Machine-learning estimates, not calculations

bixbyite In2O3, defect pair of Ca substituting for In and Hf substituting for In; surrogate HSE06; complex binding energy for EF = Ev + Eg/2 (> 0 is attractive) 0.54 eV
quartz (SiO2) in P3221, defect pair of Y substituting for Si and an interstitial H atom; ML-predicted HSE06; complex binding energy for Y_Si^{+1} + H_i^{+1} -> (Y_Si–H_i)^{+2} (> 0 is attractive) 0.7 eV
HfZrO4 in Pc, Ge on Hf's site next to a vacancy of Zr, an ordered alloy; estimated HSE06; complex binding energy for Ge_Hf^{0} + V_Zr^{0} -> (Ge_Hf–V_Zr)^{0} (> 0 is attractive) 0.6 eV
HfO2 in Pca21, K on Hf's site next to interstitial H; surrogate HSE06; complex binding energy for n-type limit, EF = Ec (> 0 is attractive) 0.31 eV
2H-WSe2, defect pair of In substituting for W and Ni substituting for W; ML-predicted HSE06; complex binding energy for neutral defects (> 0 is attractive) 0.27 eV
h-BN in P63/mmc, defect pair of a B-on-N antisite defect and Ga substituting for B; ML-HSE06; complex binding energy for n-type limit, EF = Ec (> 0 is attractive) 0.24 eV
InGaZnO4 in P2/m, defect pair of Re substituting for In and an interstitial F atom, ordered alloy structure; surrogate HSE06; complex binding energy for Re_In^{+2} + F_i^{-1} -> (Re_In–F_i)^{+1} (> 0 is attractive) 0.89 eV
C in Fd-3m, defect pair of a substitutional Ag atom and an interstitial Na atom; ML-predicted HSE06; complex binding energy for p-type limit, EF = Ev (> 0 is attractive) 0.92 eV
wurtzite GaN, defect pair of a Ga vacancy and an interstitial Cl atom; ML-estimated HSE06; complex binding energy for V_Ga^{-3} + Cl_i^{+1} -> (V_Ga–Cl_i)^{-2} (> 0 is attractive) 4.17 eV
A-La2O3, defect pair of C substituting for La and an interstitial Fe atom; surrogate HSE06; complex binding energy for C_La^{-3} + Fe_i^{0} -> (C_La–Fe_i)^{-3} (> 0 is attractive) 2.19 eV
zinc-blende InP in F-43m, O on P's site next to interstitial Ni; ML-predicted HSE06; complex binding energy for p-type limit, EF = Ev (> 0 is attractive) -0.27 eV
monoclinic Ga2O3, defect pair of C substituting for O and Se substituting for O; surrogate HSE06; complex binding energy for C_O^{+2} + Se_O^{0} -> (C_O–Se_O)^{+2} (> 0 is attractive) 0.67 eV